# Neural-network predictions for materials that may not exist (not simulated directly)

formula  space group  functional  formation energy from the elements [eV/atom]
monoclinic K2ThTl2Po4  C2/m, no. 12  ML-r²SCAN+rVV10  -0.88
Y4Ir3Ge  Pmm2  ML-DFT-r2SCAN  -0.89
triclinic C30H28Cl2O4  P-1, no. 2  ML-r²SCAN+rVV10  -0.15
monoclinic Ca3Np2PuN6  C2/m, no. 12  ML-DFT-r2SCAN  -1.50